Machine-learning estimates, not calculations

cubic Ti₂C(110)/cubic BeSe(110) stack by ML-predicted r²SCAN+rVV10 (remark: this method failed a lab check: work of separation) => work of separation 1.96 J/m2
α-Ta(110)/cubic InP(111)B stack by ML-predicted r²SCAN+rVV10 (remark: this method failed a lab check: work of separation) => work of separation 3.6 J/m2
monoclinic CuAl(112̄)/hexagonal WN(101̄0) stack by ML-predicted r²SCAN+rVV10 => work of separation 1.69 J/m2
monoclinic Ta₆S(100)/hexagonal NiAs(101̄0) stack by ML-predicted r²SCAN+rVV10 => work of separation 2.93 J/m2
orthorhombic IrSi(011)/hexagonal SrAg₅(101̄0) stack by ML-predicted r²SCAN+rVV10 => work of separation 2.4 J/m2
Pnnm InS(100) on R-3m LaCuO2(01-12) by ML-predicted r²SCAN+rVV10 => work of separation 0.5 J/m2
hexagonal NbB₂(101̄1)/orthorhombic SrSn(010) stack by ML-predicted r²SCAN+rVV10 => work of separation 1.23 J/m2
ilmenite-type CaSnO₃(0001)/α-Cr₂O₃(011̄2) stack by ML-predicted r²SCAN+rVV10 => work of separation 1.14 J/m2